Machine-learning estimates for materials that may not exist (not simulated directly).

Formula; Symmetry; System; Theory; Remark; Result
triclinic Al2 Ni7 O10; #2; -; ML-HSE06 hybrid DFT; -; predicted electronic band gap 4.55 eV
rhombohedral S2 W1; #160; Ta_W center, at the defect's most favorable μ limit; ML-r²SCAN+rVV10 with HSE06 band edges; further charges may be stable; midgap formation energy -0.70 eV
Sc4ZnCoAu13; P4/mmm; -; ML-DFT (PBEsol); -; B0 146 GPa
monoclinic Ga3 Ni9 Si4(001) surface; #10; -; ML-RPBE; -; H adsorption energy (RPBE) -0.30 eV
Tb₂O₂Te(101) on a Bi₂O₂Se(101) substrate; -; -; ML-r²SCAN+rVV10 with HSE06 band edges; 4f levels left out; ΔEv (Tb₂O₂Te relative to Bi₂O₂Se) 0.99 eV
rhombohedral Ni10 Pd3 Si1; #160; -; ML-r2SCAN meta-GGA; -; E_f -0.06 eV/atom
monoclinic N4 Si2 Sn1(001) surface; #10; from the bulk band edges; ML-r2SCAN meta-GGA; -; ionization potential 5.89 eV
rhombohedral O12 Rh1 Sc6(011̄2) surface; #148; from the bulk band edges; ML-r2SCAN meta-GGA; -; ionization potential 6.00 eV
orthorhombic Bi4 Mn1 Nb1 Ti4 Zr6; #44; -; ML-r2SCAN meta-GGA; -; E_f -0.31 eV/atom
a-Si₀.₉Mg₀.₁O₁.₉/Ge₇Sn; -; -; ML-r²SCAN with hybrid band edges; "a learned potential made the glass; this method failed a lab check"; electron injection barrier 4.45 eV
orthorhombic O2 S1(011) surface; #19; from the bulk band edges; ML-r²SCAN+rVV10; -; ionization potential 8.11 eV
Ca₃In₂Si₃O₁₂ garnet; -; Li_Ca center, at the defect's most favorable μ limit; ML-r²SCAN with HSE06 band edges; further charges may be stable; midgap formation energy 0.66 eV
non-crystalline WZr (atomic ratio W:Zr = 72:28); -; -; ML-r2SCAN meta-GGA; a learned potential made the glass; density 14.44 g cm⁻³
Ni6GeSe2; C2/m; -; ML-r2SCAN meta-GGA; -; intraband plasma frequency 2.89 eV
B–Al–Ta–O glass (24.4 at.% B, 9.2 at.% Al, 4.6 at.% Ta and 61.8 at.% O); -; -; ML-r²SCAN with HSE06's shift; "a learned potential made the glass; this method failed a lab check"; predicted E_Tauc 5.45 eV
orthorhombic Ge2 In1 Se1 Y2; #59; -; ML-r2SCAN meta-GGA; -; E_f -1.03 eV/atom
CoNb3Se8; P2/m; -; ML-r²SCAN+rVV10; -; intraband plasma frequency 2.23 eV
BaCo on amorphous ZrO2; -; -; ML-r2SCAN meta-GGA; a learned potential made the glass; work of separation W_sep without relaxation 2.47 J m⁻²
orthorhombic Ba1 Fe1 Si1; #63; -; ML-DFT (PBEsol); -; resistivity ρ at 300 K 81 uOhm cm
SrPd₂(111) with a TiC(100) overlayer; -; -; ML-r²SCAN+rVV10; this method failed a lab check; ideal work of separation (W_sep) 1.76 J m⁻²
orthorhombic Fe1 Ni2 O12 Sr1 V3(110) surface; #74; from the bulk band edges; ML-HSE06 hybrid DFT; -; ionization potential 7.90 eV
junction between In₀.₁₂₅Al₀.₁₂₅Ga₀.₇₅As and Al₀.₅Ga₀.₅As₀.₂₅Sb₀.₇₅, strained to InAs (001); -; -; ML-HSE06 + SOC; this method failed a lab check; ΔEc (Al₀.₅Ga₀.₅As₀.₂₅Sb₀.₇₅ relative to In₀.₁₂₅Al₀.₁₂₅Ga₀.₇₅As) 0.91 eV
YB₂/Ge(110); -; -; ML-r²SCAN with HSE06 band edges; this method failed a lab check; electron injection barrier 0.54 eV
Si–Ta–Al–Sr–O glass (25.1 at.% Si, 3.7 at.% Ta, 3.1 at.% Al, 2 at.% Sr and 66.1 at.% O); -; -; an ML model of a learned potential; -; density 2.92 g cm⁻³
cubic Ta; #229; isolated Ge solute atom; ML-r2SCAN meta-GGA; -; solution energy E_sol (elemental solute reference) -0.56 eV
trigonal Ga3 In1 N4; #156; -; ML-r2SCAN meta-GGA; -; shear modulus of elasticity 90 GPa
MoB/AlGaAs₂(001); -; -; ML-r2SCAN meta-GGA; -; specific interface energy γi 1.97 J m⁻²
Y4N2S3; P21/c; -; ML-r²SCAN+rVV10; -; electron band mass 1.53 m_0
TmTl(100) with a TiCoSb(110) overlayer, lattice match 2; -; -; ML-r²SCAN+rVV10; this method failed a lab check; ideal work of separation (W_sep) 3.00 J m⁻²
rhombohedral As1 La1 Se1 Sr1; #160; H_Se center; ML-HSE06 hybrid DFT; further charges may be stable; trap level Et − Ev (+/0) 1.14 eV
LaRh₂(111) deposited on SrO(100); -; -; ML-r²SCAN+rVV10 with HSE06 band edges; this method failed a lab check; electron injection barrier 0.98 eV
orthorhombic Co8 Sr1; #69; -; ML-r2SCAN meta-GGA; -; intraband plasma frequency 4.31 eV